# Values estimated by a neural network (not first-principles results)

With ML-r2SCAN+U, we obtain for NiCd2O3 (space group P-3m1) a formation energy of -1.2 eV/atom.

With ML-r2SCAN, we obtain for SnY4Na2Se2S6 (space group C2/m) (at 300 K) an isotopically pure lattice thermal conductivity of 2.0 W/(m K).

Calculations on Lu2Sr2O5 (space group P2_1/m) with ML-r2SCAN yield a shear modulus of 49 GPa.

Calculations on glassy Si28.3Ca6.1Ba1.4O64.2 with ML-r2SCAN with HSE06's shift (remark: a learned potential made the glass; this method failed a lab check) yield an estimated Tauc gap of 6.7 eV.

With ML-r2SCAN+rVV10, we obtain for glassy Pb24Te17.4O58.7 (remark: a learned potential made the glass) a Young's modulus of 29 GPa.

Calculations on FeSe2(010) covered by orthorhombic SrZrO3(001) with ML-r2SCAN+rVV10 (remark: this method failed a lab check) yield a work of separation of 1.2 J/m².

With an ML model of the study of a defect (r2SCAN+rVV10, against HSE06's band edges), we obtain for Ti on Nb's site in Tl5Nb2S4Br9 (space group Immm) (remark: further charges may be stable) a defect's formation energy in mid-gap, under the growth that favours it of 0.2 eV.

With ML-r2SCAN, we obtain for HfInAs (space group P4/nmm) a formation energy of -0.6 eV/atom.

With ML-r2SCAN+rVV10, we obtain for glassy Ta21.3Nb5.6B2.3O70.8 (remark: a learned potential made the glass) a Young's modulus of 83 GPa.

With ML-r2SCAN with HSE06 band edges, we obtain for the N(In) defect in GaIn2Zn2PN6 (space group R-3m) (remark: further charges may be stable) a transition level above valence band (+1/0) of 0.8 eV.

With an ML model of a dielectric-dependent hybrid + SOC, we obtain for β-Al0.75Ga1.25O3/β-Al1.5In0.25Ga0.25O3 on β-AlGaO3(010) (remark: this method failed a lab check) a hole barrier from the first layer into the second of 0.2 eV.

Calculations on Y2O3(110) covered by Ge4As2Te7(0001) with ML-r2SCAN+rVV10 (remark: this method failed a lab check) yield a work of separation of 0.4 J/m².